Approximate values: calculated results with some random noise added.

Evaluating the E_bind (neutral defects, > 0 is attractive) for Sc on Si's site next to a vacancy of Si in 4H-SiC (P63mc) (remark: Sc_Si–v_Si(0) can rearrange into a lower defect; the host may rearrange around Sc_Si–v_Si(0); Sc_Si–v_Si can rearrange into a lower defect; v_Si can rearrange into a lower defect) with approximate hybrid DFT (HSE06) gives about 0.64 eV.
The E_bind (neutral defects, > 0 is attractive) for Al on Zn's site next to F on O's site in wurtzite ZnO (P63mc), according to approximate hybrid DFT (HSE06), is about -0.8 eV.
For a defect pair of a selenium atom occupying an arsenic lattice site and antisite arsenic on the gallium sublattice in ZB GaAs, we find the approximate hybrid DFT (HSE06) E_bind (neutral defects, > 0 is attractive) to be 0.8 eV.
Density functional theory with approximate hybrid DFT (HSE06) puts the E_bind (neutral defects, > 0 is attractive) for a defect pair of a tin atom occupying a gallium lattice site and a silicon atom occupying a gallium lattice site in ZB GaAs at 0.17 eV.
With exchange and correlation described by approximate hybrid DFT (HSE06), the E_bind (neutral defects, > 0 is attractive) for a defect pair of a nitrogen atom occupying an oxygen lattice site and a carbon atom occupying an oxygen lattice site in ferroelectric orthorhombic HfO2 is 2.8 eV.
For a system consisting of a defect pair of a silicon atom occupying a lanthanum lattice site and a silicon atom occupying a lanthanum lattice site in A-La2O3, the approximate hybrid DFT (HSE06) E_bind (neutral defects, > 0 is attractive) is about 1.04 eV.
The approximate hybrid DFT (HSE06) prediction for the E_bind (neutral defects, > 0 is attractive) of a defect pair of a nitrogen atom occupying a carbon lattice site and a nitrogen atom occupying a carbon lattice site in 4H-SiC is 0.3 eV.
For the E_bind (neutral defects, > 0 is attractive) for a defect pair of a vanadium atom occupying a silicon lattice site and a scandium atom occupying a silicon lattice site in 4H-SiC, the approximate hybrid DFT (HSE06) value is 1.67 eV.
Note that the approximate hybrid DFT (HSE06) E_bind (neutral defects, > 0 is attractive) for Pt on Si's site next to interstitial O in diamond cubic Si (Fd-3m) is about 0.94 eV.
Property: E_bind (neutral defects, > 0 is attractive); system: a defect pair of the hydrogen interstitial and a gallium monovacancy in zinc blende GaP (F-43m) (remark: v_Ga can rearrange into a lower defect); approximate hybrid DFT (HSE06) value: about 3.4 eV.
